Rough figures, taken from calculations and perturbed at random

Crystal & Space group & Case & Functional & Remark & Result \\
\hline
β-gallium oxide & C2/m, No. 12 & complex formed by a C-for-O substitution and a C-for-O substitution & approximate DFT-HSE06 & - & transition level above valence band (+2/+1) 2.59 eV \\
HfO2 & Pca21 & C on O's site next to Zr on Hf's site & approximate DFT-HSE06 & the host may rearrange around C_O–Zr_Hf(+4); C_O–Zr_Hf(+4) may not be converged & transition level above valence band (+4/+3) 2.88 eV \\
2H-tungsten diselenide & P6_3/mmc, No. 194 & complex formed by a Cl-for-Se substitution and a W monovacancy & approximate DFT-HSE06 & - & transition level above valence band (-1/-2) 1.36 eV \\
GaN (gallium nitride) & - & complex formed by a C-for-N substitution and a Cd-for-Ga substitution & approximate DFT-HSE06 & - & transition level above valence band (+2/-1) 0.43 eV \\